Estimates only: a machine-learned model predicted what each named method would give, and no value below is a calculation or measurement. Some random noise has been added.

We report the estimated r2SCAN+rVV10 work of adhesion (energy per area to part the interface into relaxed surfaces, leaving the impurity where the energy is lower) for the Ni(111)/ZrSiO4(101) (zircon structure) junction incorporating O at a coverage of 0.55 ML (remark: this method failed a lab check: a work of adhesion's change between two substrates) as 1.0 J/m².
Applied to the Os(0001)/W-ended WC(0001) (tungsten carbide structure) junction incorporating 0.62 ML of O (remark: not checked against measurements), estimated r2SCAN gives the interfacial work of separation (both surfaces relaxed, impurity retained by the one that binds it more strongly) as 0.99 J/m².
The estimated r2SCAN+rVV10 prediction for the relaxed separation energy per unit area of C49-type TiSi2(001) covered first with B impurities at 3.2e14 cm⁻² and then with Al(001) (remark: this method has passed no lab check, and failed one on pairs that react) is about 2.1 J/m².
The estimated r2SCAN data give the relaxed work of adhesion for the Pb(111)-on-rock salt-type MgO(110) interface carrying an amount of C equivalent to 0.93 ML (remark: not checked against measurements) as 0.8 J/m2.
Turning to Ag(001) on In2O3(0001) (corundum structure) with 10.8 atoms/nm² of O between them (remark: not checked against measurements), the estimated r2SCAN work of separation (relaxed, with the impurity staying on whichever surface gives the lower energy) amounts to 0.6 J/m2.
With estimated r2SCAN, the relaxed separation work for Al3Sc(111) on C49-type TiSi2(010) with 1.1e15 Mn atoms per square centimetre between them (remark: not checked against measurements) is 2.9 J/m².
Using estimated r2SCAN, we find that the work of adhesion (energy per area to part the interface into relaxed surfaces, leaving the impurity where the energy is lower) for the Os(0001)-on-TiSi2(010) (C54 structure) interface carrying B at an areal density of 13.5 nm^-2 (remark: not checked against measurements) is about 3.5 J/m2.
Result for Pd2Si(11-21) (Fe2P structure) covered first with H impurities at 4.7e14 cm⁻² and then with W(110) (remark: not checked against measurements), estimated r2SCAN level, relaxed work of separation (impurity left on the energetically preferred surface): about 2.58 J/m².
The estimated r2SCAN+rVV10 prediction for the separation energy per unit area (after relaxation, impurity kept on the side that minimizes the energy) of AgMg(110) on CuAl2-type W2B(101) with O impurities at 4.1e14 cm⁻² between them (remark: this method has passed no lab check, and failed one on pairs that react) is 2.2 J/m2.
For Sb(0001) on NiGe(011) (MnP structure) with a sheet density of 4.9e14 C atoms per cm² where the two meet (remark: this method has passed no lab check, and failed one on pairs that react), the estimated r2SCAN+rVV10 relaxed work of separation (cost per unit area of detaching the film, with the impurity on the more favourable face) is 0.7 J/m2.
Applied to the Ag(111)/X1 oxyorthosilicate-type La2SiO5(-101) boundary decorated with 6.9 atoms of C per square nanometre (remark: not checked against measurements), estimated r2SCAN gives the work of separation after relaxation as about 0.23 J/m2.
The relaxed work of separation that estimated r2SCAN+rVV10 assigns to an overlayer of In(101) on N-ended tungsten carbide-type TaN(0001) with Cl at a dose of 1.0e15 cm^-2 at the buried interface (remark: this method has passed no lab check, and failed one on pairs that react) is 0.33 J/m².
Checked the estimated r2SCAN work of separation (relaxed separated slabs minus the joined interface, per unit area, with the impurity on its preferred side) for Cr(110)/TaN-ended TaN(11-21) (ε-TaN structure) with Zr at 0.08 monolayer coverage between film and substrate (remark: not checked against measurements) and got about 3.7 J/m².
